{"formula": "Ho₂V₂Ni₁₅", "sg": "R-3m, #166", "xc": "ML-DFT (r2SCAN)", "remark": "4f moments left out", "spin polarization P at the Fermi energy [%]": -45}
{"formula": "Eu2V7B4Pt2O20", "sg": "Fm-3m", "xc": "ML-DFT (r2SCAN)", "spin polarization P at the Fermi energy [%]": 99}